Estimates for ideal, clean interfaces

{"compound": "TaAs(001)/BaCu₂O₂(001) interface", "method": "ML-predicted r²SCAN+rVV10", "remark": "this method failed a lab check: work of separation", "work of separation W_sep [J m-2]": 0.9}
{"compound": "Ni(110)/MnPd(001) interface", "method": "ML-predicted r²SCAN+rVV10", "work of separation W_sep [J m-2]": 4.3}
{"compound": "Nb₃Au(110)/Nb₃Sn(110) interface", "method": "ML-predicted r²SCAN+rVV10", "work of separation W_sep [J m-2]": 5.2}
{"compound": "V₈N(110)/SrS₂(001) interface", "method": "ML-predicted r²SCAN+rVV10", "remark": "this method failed a lab check: work of separation", "work of separation W_sep [J m-2]": 3.7}